# Predictions of a model fitted to DFT

Pd₂Hf₃La [P6/mmm], (11-22) face by ML-DFT-r2SCAN -> work function 3.49 eV
S in Au at 500 K by ML-DFT-r2SCAN -> free energy of segregation to grain boundaries -0.69 eV
glassy Ge₂₂As₃₇Sb₄₁ by ML-DFT-r2SCAN (remark: a learned potential made the glass) -> static dielectric constant 28.4
Er4Mg5In [C2/m] by ML-DFT-r2SCAN -> bulk modulus 48.3 GPa
ThN [Fm-3m] by ML-DFT-r2SCAN -> mean linear thermal expansion at 300 K 6.8 ppm/K
Mo₃P/AlN(0001) Schottky junction by ML-r²SCAN with HSE06 band edges (remark: this method failed a lab check) -> electron barrier 2.27 eV
β-Ga₂O₃/β-Al₁.₅In₀.₅O₃, strained to β-Al₁.₅Ga₀.₅O₃ (−201) by an ML model of a dielectric-dependent hybrid with spin–orbit coupling (remark: this method failed a lab check) -> electron barrier from the first layer into the second 0.92 eV
Sc(0001) bonded to Ta-terminated tungsten carbide-structured TaN(10−12) by ML-r²SCAN+rVV10 (remark: this method failed a lab check) -> work of separation 3.72 J/m²